Estimates for ideal, clean interfaces

| Compound | Functional | Remark | Work of separation [J/m²] |
|---|---|---|---|
| WB$_{2}$(0001)/PtSn(10$\bar{1}$0) junction | ML-predicted r2SCAN+rVV10 | - | 3.19 |
| FePt(100)/CaCd$_{2}$Sb$_{2}$(0001) junction | ML-predicted r2SCAN+rVV10 | this method failed a lab check: work of separation | 2.12 |